Machine-learning estimates, not calculations

crystal & theory & remark & work of separation [J/m²] \\
\hline
Zr(10-10) (P63/mmc)/CdP2(100) (Pna21) stack & ML-estimated r²SCAN+rVV10 & this method failed a lab check: work of separation & 2.56 \\